Compound & Theory & Remark & Mass density (ρ) [g/cc] \\
\hline
amorphous Al₁₈Ga₁₂.₈Y₉.₂O₆₀ & an ML model of a learned potential & - & 3.96 \\
amorphous Ga3Se82As15 & ML-r2SCAN+rVV10 & a learned potential made the glass & 4.30 \\